These calculated values have been blurred a little, so none is exact

Calculations on the K interstitial in the +1 charge state in La2O3 (P-3m1) (hexagonal) with approximate HSE06 yield a migration barrier (within the (0 0 1) plane) of 1.08 eV.